# Output of a DFT surrogate for real and hypothetical materials (not first-principles results)

ML-r²SCAN run on Ge2ON2 [Ibca], (110) surface finished: ionization potential = 6.67 eV
ML-HSE06 run on ordered Ca0.25Sr0.75Te [Cmmm] finished: optical permittivity ε_opt = 5.41
ML-RPBE run on Ba3GeO4 [P-4], (110) surface finished: ΔE_ads(CO) at the RPBE level = -0.50 eV
ML-r²SCAN run on TiVGeC [P-3m1] finished: plasma frequency = 4.04 eV
ML-r²SCAN+rVV10 with HSE06 band edges run on In(101) on LiNbO3(11−20) (lithium niobate structure) finished: E_c − E_F at the interface = 0.58 eV
ML-r²SCAN+rVV10 run on Hf5Mg6Be4Si10Se24S16 [P21], (100) surface finished: ionization potential = 5.98 eV
ML-r²SCAN+rVV10 run on RbYCuSe3 [P21/m], (001) surface finished: electron work function = 3.70 eV
ML-r²SCAN+rVV10 run on MoF6 (molybdenum hexafluoride) [Cmcm], (010)-oriented surface finished: specific surface energy = 0.09 J/m^2
ML-r²SCAN+rVV10 run on Ca15FeS48 [Cm] finished: compression modulus = 31.7 GPa
ML-r²SCAN+rVV10 run on amorphous titanium-carbon-oxygen-hydrogen (30 at.% Ti, 41 at.% C, 11 at.% O and 18 at.% H, density 1.880 g/cm³) (remark: a learned potential made the glass) finished: Young's modulus of elasticity = 127 GPa
ML-HSE06 + SOC run on AlAs1−xPx (x = 0.75)/HgxCd1−xS (x = 0.4375) heterostructure on a (001) GaAs0.5625P0.4375 substrate (remark: this method failed a lab check) finished: ΔE_c (Hg0.4375Cd0.5625S relative to AlAs0.25P0.75) = -0.94 eV
ML-r²SCAN run on C4H4N2O3 [P21/c], (100)-oriented surface finished: ionization potential = 6.26 eV